Surrogate-model predictions:

Calculations on ZnSrS₂ [P3₁21] with ML-r²SCAN (remark: without LO-TO splitting) yield a highest zone-center phonon frequency of 365 cm-1.

With ML-r²SCAN+U, we obtain for Ni₅In₆O₁₅ [R32] (at 300 K) an isotopically pure lattice thermal conductivity of 6 W/(m K).

Calculations on CoAl(110) on RuO2(101) (rutile structure) with ML-r²SCAN+rVV10 (remark: this method failed a lab check) yield a work of separation of 3.1 J/m².

With ML-r²SCAN, we obtain for AcCsPF [P4/nmm] (remark: without LO-TO splitting) a highest zone-center phonon frequency of 288 cm-1.

With ML-r²SCAN, we obtain for Pd and Si on each other's sites in PdSi [Pnma] (charge: 0) an energy to exchange two nearby atoms of 1.8 eV.

Calculations on the (0 0 1) surface plane of WRe₇B₁₆ [Pmma] with ML-r²SCAN yield an adsorption energy of O by r2SCAN of -0.5 eV.

With ML-r²SCAN+rVV10, we obtain for the (11-20) surface plane of GaPt₂As [P-6m2] a work function of 4.9 eV.

With ML-r²SCAN+rVV10, we obtain for the (0 0 1) surface plane of Pd₂LaGeSb [P4/nmm] a surface energy of 1.4 J/m2.

Calculations on Co on Mg's site in Mg3SeS2 [Immm] (in the growth that favours it most) with ML-r²SCAN with HSE06 band edges (remark: further charges may be stable) yield a formation energy with Fermi level in mid gap of 0.5 eV.

With ML-r²SCAN+rVV10, we obtain for Fm-3m SrS(100) on P-3m1 MgBr2(0001) (remark: this method failed a lab check) a work of separation of 0.2 J/m².

Calculations on the point defect V_Se⁰ in SrCaSe₂ [I4₁/amd] (Se-rich) with ML-r²SCAN+rVV10 yield a formation energy of 5.2 eV.

Calculations on N vacancy diffusion in SrN₆ [Fddd] (ion charge: 3, path: the easiest) with ML-r²SCAN on a learned potential's paths yield a migration barrier of 0.7 eV.

Calculations on Au in dilute solid solution in Zr [P6₃/mmc] with ML-r²SCAN yield a heat of solution from its element of -0.7 eV.

With ML-r²SCAN, we obtain for Ba/Sc site exchange in Sc₂BaSe₄ [Fd-3m] (charge: 0) an energy to exchange two nearby atoms of 1.9 eV.

With ML-r²SCAN, we obtain for the a-SiO₂/a-HfO₂ heterostructure with a ternary oxide interlayer of 75 cation% Li and 25 cation% Ti (remark: a learned potential made the glass; this method failed a lab check; the HfO2 is largely crystalline) a threshold shift of -0.78 V.

Calculations on amorphous ZnO–SnO₂–Ga₂O₃–Al₂O₃ (59.9 mol% ZnO, 27.1 mol% SnO₂, 9.6 mol% Ga₂O₃, 3.4 mol% Al₂O₃) with ML-r²SCAN+rVV10 (remark: a learned potential made the glass) yield a Young's modulus of 110 GPa.